Provenance: each value below was estimated by a machine-learned model emulating the named method, and none was calculated or measured. Some random noise has been added.

Within the ML-DFT (r2SCAN) approximation, the relaxed work of adhesion for Rh(111) on LiF(110) with an amount of Cl equivalent to 1/4 ML trapped beneath the film (remark: not checked against measurements) takes the value 0.0 J/m2.
For a system consisting of a film of Au(001) on MoB2(10-14) with N at 8.6 atoms per nm² at the interface (remark: this method has passed no lab check, and failed one on pairs that react), the ML-r2SCAN+rVV10 work of adhesion (energy per area to part the interface into relaxed surfaces, leaving the impurity where the energy is lower) is 1.1 J/m2.
Turning to an interface holding a sheet density of 5.3e14 C atoms per cm² between Sn(100) and β-silicon nitride-structured Si3N4(0001) (remark: not checked against measurements), the ML-DFT (r2SCAN) interfacial work of separation amounts to 0.65 J/m2.
Using ML-DFT (r2SCAN), we find that the interfacial work of separation (both surfaces relaxed, impurity retained by the one that binds it more strongly) for Sr(001) on Ti-terminated Ti5Si3(0001) with an amount of F equivalent to 1.38 ML where the two meet (remark: not checked against measurements) is 1.25 J/m2.
ML-r2SCAN+rVV10 predicts the relaxed work of adhesion for Ni(111)/NiGe(210) with Mg at a dose of 6.0e14 cm^-2 between film and substrate (remark: this method has passed no lab check, and failed one on pairs that react) to be 2.75 J/m2.
ML-r2SCAN+rVV10 | Au(111)/Y2SiO5(-111) with 0.18 ML of F between film and substrate (remark: this method failed a lab check: a work of adhesion's change between two substrates) | relaxed work of separation (impurity left on the energetically preferred surface) | 1.0 J/m2
Q: What is the ML-DFT (r2SCAN) relaxed separation work (lower of the values for leaving the impurity on the film or on the substrate) for a film of Pt(111) on CeO2(111) with 1.1e15 atoms/cm² of Si at the interface (remark: not checked against measurements)? A: 1.5 J/m2.
In this work, the interfacial work of separation for ZrSiO4(100) coated with Sn(100), with O at 5.1 atoms per nm² at the boundary (remark: this method failed a lab check: a work of adhesion's change between two substrates) at the ML-r2SCAN+rVV10 level is 1.32 J/m2.
